A fitted model's guesses for known or invented materials:

the BiCaSe2F(110) surface (space group P4/nmm) (from the bulk band edges) was studied in ML-r2SCAN+rVV10, where its ionization potential (IP) equals 5.09 eV.
Within ML-r2SCAN meta-GGA, CoY2Ge2 (space group C2/m) is found to have an incompressibility of 91 GPa.